Machine-learning estimates, not calculations

According to ML-predicted r²SCAN+rVV10, the Ti2AlN(0001)/InNbO4(010) interface (remark: this method failed a lab check: work of separation) has a work of separation (WoS) of 3.9 J m-2.
According to ML-predicted r²SCAN+rVV10, P63/mmc V2GaC(0001) on P-6m2 TaN(10-11) has a work of separation (WoS) of 4.55 J m-2.
According to ML-predicted r²SCAN+rVV10, Ni(001)/TaC(001) (rock salt structure) (remark: this method has passed no lab check, and failed one on pairs that react) has an interfacial cleavage energy of 3.45 J m-2.
According to ML-predicted r²SCAN+rVV10, the W5Si3(110)/InI(010) interface (remark: this method failed a lab check: work of separation) has a work of separation (WoS) of 1.18 J m-2.
At the ML-predicted r²SCAN+rVV10 level, the AuSn4(010)/TiAl(001) interface shows a work of separation (WoS) of 3.57 J m-2.
At the ML-predicted r²SCAN+rVV10 level, Pa-3 SrN2O6(110) on Fd-3m La2Hf2O7(110) shows a work of separation (WoS) of 0.69 J m-2.
At the ML-predicted r²SCAN+rVV10 level, the BaPd(111)/HfRu(110) interface shows a work of separation (WoS) of 2.22 J m-2.
According to ML-predicted r²SCAN+rVV10, Fm-3m HfB12(100) on P63mc CdSe(11-20) (remark: this method failed a lab check: work of separation) has a work of separation (WoS) of 1.15 J m-2.
According to ML-predicted r²SCAN+rVV10, the Ca(100)/TiGa3(001) interface has a work of separation (WoS) of 2.02 J m-2.
At the ML-predicted r²SCAN+rVV10 level, the Ni2Ge(100)/ThO2(111) interface (remark: this method failed a lab check: work of separation) shows a work of separation (WoS) of 1.29 J m-2.
At the ML-predicted r²SCAN+rVV10 level, the Mo3Al2C(100)/HgCdO2(11-1) interface (remark: this method failed a lab check: work of separation) shows a work of separation (WoS) of 3.02 J m-2.
At the ML-predicted r²SCAN+rVV10 level, the HfN(100)/LaSF(001) interface (remark: this method failed a lab check: work of separation) shows a work of separation (WoS) of 1.14 J m-2.